Surrogate-model predictions

film of bcc Mo(100) on cubic PbSe(111) by estimated r²SCAN+rVV10 (remark: this method failed a lab check: work of separation) => work of separation 2.8 J/m²
film of rhombohedral Sb2Te2Se(0001) on trigonal CaO2H2(0001) by estimated r²SCAN+rVV10 => work of separation 0.2 J/m²
film of hexagonal HfB2(11-20) on rhombohedral LaAlO3(01-12) by estimated r²SCAN+rVV10 (remark: this method failed a lab check: work of separation) => work of separation 2.6 J/m²
P213 CoSi(110) on Fd-3m YNi2(111) by estimated r²SCAN+rVV10 => work of separation 3.7 J/m²
film of L-Mg2NF(001) on tetragonal ZnSnP2(100) by estimated r²SCAN+rVV10 => work of separation 0.5 J/m²
Pm-3m TiTc(100) on P42/mnm TiO2(100) by estimated r²SCAN+rVV10 (remark: this method failed a lab check: work of separation) => work of separation 2.4 J/m²
Al2SiO5(101) covered by Ni(001) by estimated r²SCAN+rVV10 (remark: this method failed a lab check: a work of adhesion's change between two substrates) => work of separation 1.2 J/m²
film of cubic ZrRu(110) on TiSi2(001) [Cmcm] by estimated r²SCAN+rVV10 => work of separation 3.6 J/m²
film of rhombohedral PtTe(0001) on orthorhombic Sr2PdO3(001) by estimated r²SCAN+rVV10 (remark: this method failed a lab check: work of separation) => work of separation 0.6 J/m²
film of body-centered tetragonal In(110) on monoclinic HfZrO4(001) [ferroelectric hafnia (100)] by estimated r²SCAN+rVV10 (remark: this method failed a lab check: work of separation) => work of separation 0.5 J/m²
film of tetragonal NbAs(001) on hexagonal Nb2GaC(0001) by estimated r²SCAN+rVV10 => work of separation 4.6 J/m²
film of cubic Fe4N(100) on hexagonal Zr(10-11) by estimated r²SCAN+rVV10 => work of separation 4 J/m²
C2/m TaSb2(001) on Pmc21 AlInN2(110) [wurtzite (10-10)] by estimated r²SCAN+rVV10 (remark: this method failed a lab check: work of separation) => work of separation 2.3 J/m²
film of tetragonal Sm2O2Te(101) on orthorhombic Ag3PSe4(010) by estimated r²SCAN+rVV10 => work of separation 0.6 J/m²
P-3m1 Ti2O(0001) on P2/c ScTaO4(010) by estimated r²SCAN+rVV10 (remark: this method failed a lab check: work of separation) => work of separation 2.5 J/m²
Fd-3m LiZn(111) on P63/mmc MoSe2(0001) by estimated r²SCAN+rVV10 (remark: this method failed a lab check: work of separation) => work of separation 0.7 J/m²
film of fcc Ag(100) on α-Pt2Si(112) by estimated r²SCAN+rVV10 => work of separation 2.4 J/m²
film of cubic LuPd(100) on tetragonal BaWO4(112) by estimated r²SCAN+rVV10 (remark: this method failed a lab check: work of separation) => work of separation 1.4 J/m²
film of monoclinic ZnWO4(010) on orthorhombic ScAlO3(110) by estimated r²SCAN+rVV10 => work of separation 1 J/m²
Fm-3m Pt(111) on P4/nmm AgLaOS(102) by estimated r²SCAN+rVV10 (remark: this method failed a lab check: work of separation) => work of separation 1.7 J/m²
film of pyrite-type PdAs2(110) on hexagonal WSe2(0001) by estimated r²SCAN+rVV10 (remark: this method failed a lab check: work of separation) => work of separation 0.3 J/m²
P63/mmc Re(0001) on I-42d CdSnAs2(110) by estimated r²SCAN+rVV10 (remark: this method failed a lab check: work of separation) => work of separation 2.6 J/m²
film of cubic CoSi2(110) on cubic ZnS(110) by estimated r²SCAN+rVV10 (remark: this method failed a lab check: work of separation) => work of separation 1.5 J/m²
film of orthorhombic V6Si5(110) on tetragonal Mo2B(101) by estimated r²SCAN+rVV10 => work of separation 4.9 J/m²
film of tetragonal MoSi2(110) on trigonal Sc2C(0001) by estimated r²SCAN+rVV10 => work of separation 3.4 J/m²
film of tetragonal RbAgO(110) on orthorhombic AlGaN2(100) [wurtzite (11-20)] by estimated r²SCAN+rVV10 => work of separation 0.6 J/m²
RuSi(110) covered by Ag(111) by estimated r²SCAN+rVV10 (remark: this method has passed no lab check, and failed one on pairs that react) => work of separation 2.3 J/m²
film of fcc Cu(111) on β-ZrMo2O8(20-1) by estimated r²SCAN+rVV10 (remark: this method failed a lab check: work of separation) => work of separation 1 J/m²
film of AuCu3-type TmIn3(110) on rhombohedral Pd20Te7(11-20) by estimated r²SCAN+rVV10 => work of separation 2.6 J/m²
film of hexagonal Pm(0001) on α-Pt2Si(100) by estimated r²SCAN+rVV10 => work of separation 3.4 J/m²
P4/mbm V3B2(100) on Pm-3m FeRh(110) by estimated r²SCAN+rVV10 => work of separation 4.8 J/m²
Fm-3m RbI(100) on Fd-3m La2Sn2O7(100) by estimated r²SCAN+rVV10 => work of separation 0.8 J/m²